{"formula": "Se35Si44Te21 glass", "xc": "ML-r2SCAN+rVV10", "remark": "a learned potential made the glass", "density [g cm⁻³]": 3.6}
{"formula": "amorphous Hf54Si28Ti18 oxide", "xc": "ML-r2SCAN+rVV10", "remark": "a learned potential made the glass", "density [g cm⁻³]": 6.4}
{"formula": "BaO/B2O3/Li2O-doped SiO2 glass (13.8 mol% BaO, 3.7 mol% B2O3 and 2.7 mol% Li2O)", "xc": "ML-r2SCAN+rVV10", "remark": "a learned potential made the glass", "density [g cm⁻³]": 2.8}
{"formula": "Si0.69Ca0.28B0.03OxNy glass (N/(N+O) = 0.45)", "xc": "ML-r2SCAN+rVV10", "remark": "a learned potential made the glass", "density [g cm⁻³]": 2.8}